ML estimates:

We ran an ML model of a learned potential on amorphous Al46Ta33Si21 oxide and found that its density is 4.39 g/cm³. When glassy Si0.83Ti0.13Ta0.04O1.207N0.542 is calculated with an ML model of a learned potential, the density is 2.90 g/cm³.